ML-r2SCAN predicts that the (10-11) face of GaInAg2Y4 [R-3m] has a work function of 3.25 eV.
ML-HSE06 gives Ba3GeO5 [I4/mcm] an estimated band gap of 4.45 eV.